Estimates from a network trained on simulations for real and hypothetical materials (not first-principles results)

We ran ML-GGA-PBEsol on Pd3Be2P (space group P4/mmm) and found that its estimated bandgap is 0.00 eV.